The (112) surface of TiRhGa3 (I4mm) was studied in an ML model of the study of adsorption in HSE06 (starting from r²SCAN's structures), where its C adsorption energy (HSE06) equals 2.6 eV.

Sr2CaMnBr8 (P2/m) was studied in ML-r²SCAN+U+rVV10, where its electron band mass equals 3 mₑ.

Within ML-r²SCAN+rVV10, the (10-11) surface of SrPtSb (P-6m2) is found to have a work function φ of 3.7 eV.

Within ML-r²SCAN+rVV10, monolayer MoS2 contacted by RuO2(110) is found to have a work of separation without relaxation of 0.4 J/m².

orthorhombic VCoIn(010) (Cmcm) was studied in ML-DFT-r2SCAN, where its work function φ equals 4.2 eV.

rhombohedral NbFe4(11-20) (R-3m) was studied in ML-DFT-r2SCAN, where its work function φ equals 4.6 eV.

Within ML-DFT-r2SCAN, Lu6Hf3Tl3Te2S2 (P21/m) is found to have an electrical resistivity at 300 K of 83 μΩ cm.

tetragonal LiTa28Nb16Ge8 (P4/mmm) was studied in ML-DFT-r2SCAN, where its ΔEf equals -0.2 eV atom⁻¹.

Within ML-DFT-HSE06, cubic ScIr2La (Fm-3m) is found to have an estimated electronic band gap of 0.0 eV.

Within ML-r²SCAN+rVV10, orthorhombic Sr3Sb2O (Cmcm) is found to have a shear modulus of 25 GPa.

orthorhombic NaGe2O4(OK)·K2O (Fdd2) was studied in ML-DFT-HSE06, where its high-frequency dielectric constant ε∞ equals 2.5.

Within ML-DFT-r2SCAN, Ca13Al2In3Ag6 (C2/c) is found to have a ΔEf of -0.3 eV atom⁻¹.

rhombohedral HoSbTe3 (R3m) (300 K) was studied in ML-r²SCAN+rVV10, where its κL (isotopically pure) equals 2.2 W/m·K.

Within ML-DFT-r2SCAN, triclinic PbAuF6 (P-1) is found to have an effective hole mass of 8 mₑ.

Within ML-DFT-r2SCAN, monoclinic Pd2RhTe6(40-1) (C2/m) is found to have a γ_surf of 0.4 J/m².

Within ML-DFT-r2SCAN, Ni2In deposited on In2AsP(110) is found to have an interface energy of 0.3 J/m².

Within ML-r²SCAN with HSE06 band edges, LaSi2 deposited on c-BN(110) (remark: this method failed a lab check) is found to have an n-type barrier height of 2.0 eV.

Within ML-DFT-r2SCAN, Cr5Ge6 (Cmmm) is found to have a mean linear CTE at 300 K of 17 ppm/K.

monoclinic CuBeGaSe3 (Cm) was studied in ML-DFT-r2SCAN, where its estimated electronic band gap equals 1.1 eV.

beta-Ag8SnSe6 was studied in ML-DFT-r2SCAN, where its ε∞ (r2SCAN) equals 10.

Fm-3m Cu(100) on Pm-3m AuZn(110), fit 2 was studied in ML-r²SCAN+rVV10 (remark: this method failed a lab check), where its W_sep equals 2.8 J/m².

The (01-12) surface of IrO3 (R-3c) was studied in ML-r²SCAN+rVV10, where its work function φ equals 7.0 eV.

Sr2V(BO3)2 (R-3m) was studied in ML-r²SCAN+U, where its electron band mass equals 0.5 mₑ.

Within ML-GW (G0W0@r²SCAN), monoclinic KGeAsTe3 (P21/m) is found to have an estimated electronic band gap of 1.1 eV.

Within ML-r²SCAN+rVV10 with HSE06 band edges, a SrTl(110) contact to MoSe2(0001) (remark: this method failed a lab check) is found to have an n-type barrier height of 0.4 eV.

Cd(0001) on PbF2(111) (fluorite structure) was studied in ML-r²SCAN+rVV10 with HSE06 band edges, where its n-type barrier height equals 1.9 eV.

Within ML-r²SCAN+rVV10, monoclinic Al3Te3I (C2/c) (300 K) is found to have a κL (isotopically pure) of 2.1 W/m·K.

a-Si0.49Ta0.29Al0.16Zr0.06Ox was studied in ML-r²SCAN+rVV10 (remark: a learned potential made the glass), where its mass density ρm equals 4.1 g/cm³.

C6H9N3O5 (P-1) was studied in ML-r²SCAN+rVV10, where its effective hole mass equals 11 mₑ.

amorphous Si61Ti15Al14Sr10 oxide was studied in ML-r²SCAN+rVV10 (remark: a learned potential made the glass), where its Young's modulus (Y) equals 69 GPa.

a-Ge–As–Se–S (13 at.% Ge, 15 at.% As, 57 at.% Se and 15 at.% S) was studied in ML-r²SCAN+D3 (remark: a learned potential made the glass), where its estimated Eg excluding tail states equals 1.9 eV.

Vacancy-mediated oxygen self-diffusion in monoclinic La2Y3Mo5O20 (C2/c) (ion charge: -2, path: the easiest) was studied in ML-r²SCAN+U on a learned potential's paths, where its barrier height for migration equals 0.7 eV.